{"formula": "TiGe2(111) (Fddd) on TiB2(10-11) (P6/mmm)", "xc": "ML-r2SCAN+rVV10", "remark": "this method failed a lab check", "work per unit area to separate the interface into two free surfaces [J/m²]": 2.51}
{"formula": "P63/mmc Ti2AlC(0001) on Fm-3m Ar(111)", "xc": "ML-r2SCAN+rVV10", "remark": "this method failed a lab check", "work per unit area to separate the interface into two free surfaces [J/m²]": 0.17}
{"formula": "GdTaO4(010) (P2/c) on K2Pt(110) (Fm-3m)", "xc": "ML-r2SCAN+rVV10", "remark": "this method failed a lab check", "work per unit area to separate the interface into two free surfaces [J/m²]": 0.77}
{"formula": "ZrSe3(001) (P2_1/m) on Ta2AlC(0001) (P6_3/mmc)", "xc": "ML-r2SCAN+rVV10", "remark": "this method failed a lab check", "work per unit area to separate the interface into two free surfaces [J/m²]": 2.76}
{"formula": "YP(100) (Fm-3m) on Sb2S3(100) (Pnma)", "xc": "ML-r2SCAN+rVV10", "remark": "this method failed a lab check", "work per unit area to separate the interface into two free surfaces [J/m²]": 0.48}
{"formula": "TbMg(110) (Pm-3m) on WN(10-10) (P-6m2)", "xc": "ML-r2SCAN+rVV10", "remark": "this method failed a lab check", "work per unit area to separate the interface into two free surfaces [J/m²]": 2.95}
{"formula": "AlP(110) (F-43m) on Pt2B(0001) (P6_3/mmc)", "xc": "ML-r2SCAN+rVV10", "remark": "this method failed a lab check", "work per unit area to separate the interface into two free surfaces [J/m²]": 2.59}
{"formula": "Nb(111) (Im-3m) on Co(0001) (P6_3/mmc)", "xc": "ML-r2SCAN+rVV10", "remark": "this method failed a lab check", "work per unit area to separate the interface into two free surfaces [J/m²]": 3.91}
{"formula": "P63/mmc Ti3AlC2(0001) on R-3c IrF3(01-12)", "xc": "ML-r2SCAN+rVV10", "remark": "this method failed a lab check", "work per unit area to separate the interface into two free surfaces [J/m²]": 4.66}
{"formula": "Na2HgO2(001) (I4/mmm) on ZnO(10-10) (P6_3mc)", "xc": "ML-r2SCAN+rVV10", "remark": "this method failed a lab check", "work per unit area to separate the interface into two free surfaces [J/m²]": 0.87}
{"formula": "Fm-3m CaF2(110) on Pa-3 MgSe2(110), fit 2", "xc": "ML-r2SCAN+rVV10", "remark": "this method failed a lab check", "work per unit area to separate the interface into two free surfaces [J/m²]": 0.82}
{"formula": "SrHg(100) (Pm-3m) on NaLuS2(10-14) (R-3m)", "xc": "ML-r2SCAN+rVV10", "remark": "this method failed a lab check", "work per unit area to separate the interface into two free surfaces [J/m²]": 0.67}
{"formula": "Ca4As2O(001) (I4/mmm) on Ag3PO4(110) (P-43n)", "xc": "ML-r2SCAN+rVV10", "remark": "this method failed a lab check", "work per unit area to separate the interface into two free surfaces [J/m²]": 1.77}
{"formula": "MgSiAs2(110) (I-42d) on BaHCl(001) (P4/nmm)", "xc": "ML-r2SCAN+rVV10", "remark": "this method failed a lab check", "work per unit area to separate the interface into two free surfaces [J/m²]": 0.36}
{"formula": "MgWO4(010) (P2/c) on Dy(0001) (P6_3/mmc)", "xc": "ML-r2SCAN+rVV10", "remark": "this method failed a lab check", "work per unit area to separate the interface into two free surfaces [J/m²]": 2.37}
{"formula": "CaO(100) (Fm-3m) on Rb2S(110) (Fm-3m)", "xc": "ML-r2SCAN+rVV10", "remark": "this method failed a lab check", "work per unit area to separate the interface into two free surfaces [J/m²]": 0.35}
{"formula": "RuAl(100) (Pm-3m) on Zn2SiO4(11-20) (R-3)", "xc": "ML-r2SCAN+rVV10", "remark": "this method failed a lab check", "work per unit area to separate the interface into two free surfaces [J/m²]": 2.12}
{"formula": "CaIn2P2(0001) (P6_3/mmc) on Si(100) (Fd-3m), coincidence cell 2", "xc": "ML-r2SCAN+rVV10", "remark": "this method failed a lab check", "work per unit area to separate the interface into two free surfaces [J/m²]": 2.17}
{"formula": "LaCuOS(001) (P4/nmm) on Sm2O2S(0001) (P-3m1)", "xc": "ML-r2SCAN+rVV10", "remark": "this method failed a lab check", "work per unit area to separate the interface into two free surfaces [J/m²]": 1.05}
{"formula": "Sn(110) (I4_1/amd) on KHgF3(100) (Pm-3m)", "xc": "ML-r2SCAN+rVV10", "remark": "this method failed a lab check", "work per unit area to separate the interface into two free surfaces [J/m²]": 1.79}
{"formula": "CoSn2(110) (I4/mcm) on Fe3C(110) (Pnma)", "xc": "ML-r2SCAN+rVV10", "remark": "this method failed a lab check", "work per unit area to separate the interface into two free surfaces [J/m²]": 2.75}
{"formula": "Ag2F(01-11) (P-3m1) on PtO2(010) (Pnnm)", "xc": "ML-r2SCAN+rVV10", "remark": "this method failed a lab check", "work per unit area to separate the interface into two free surfaces [J/m²]": 1.65}
{"formula": "MoS2(0001) (P6_3/mmc) on LuTaO4(010) (P2/c)", "xc": "ML-r2SCAN+rVV10", "remark": "this method failed a lab check", "work per unit area to separate the interface into two free surfaces [J/m²]": 0.33}
{"formula": "Pm-3m CsBr(110) on R-3m GaGeTe(0001)", "xc": "ML-r2SCAN+rVV10", "remark": "this method failed a lab check", "work per unit area to separate the interface into two free surfaces [J/m²]": 0.21}